ScMnCoSi$_{2}$ in P4/nmm; ML-r2SCAN; predicted bandgap 0.00 eV
Ca$_{6}$Sc$_{3}$Al$_{2}$Si$_{3}$Ag$_{3}$ in C2/m; ML-r2SCAN; predicted bandgap 0.00 eV